Within ML-r2SCAN, Ni<sub>3</sub>Cu (C2/m) is found to have a reflectance at 550 nm of 66.9 %.
La<sub>2</sub>PtSi<sub>3</sub> (P6/mmm) was studied in ML-r2SCAN, where its imaginary part of the interband dielectric function at 2 eV equals 19.3.
Within ML-r2SCAN, GeVC (P3m1) is found to have a spin polarization at the Fermi level of 2 %.
Within ML-r2SCAN, MgZnCdO<sub>3</sub> (Pmmm) is found to have a stiffness coefficient c<sub>66</sub> of 59.7 GPa.
Rb<sub>2</sub>CaVF<sub>6</sub> (Fm-3m) was studied in ML-r2SCAN+U, where its D<sub>calc</sub> equals 3.92 g/cm^3.
Within ML-r2SCAN, Y4Ir2In5 (P2/m) is found to have a reflectance at 633 nm of 60.0 %.
Tb<sub>2</sub>BiO<sub>2</sub> (I4/mmm) was studied in ML-r2SCAN, where its imaginary part of the interband dielectric function at 1.25 eV equals 0.272.
Ba2AgGa (C2/m) was studied in ML-r2SCAN, where its imaginary part of the interband dielectric function at 0.5 eV equals 47.